Machine-learning estimates, not calculations

When a C_O-Cr_i pair in monoclinic hafnium dioxide (P2_1/c) is calculated with estimated HSE06, the binding energy (positive if they attract) (Fermi level at mid-gap) is 2.25 eV.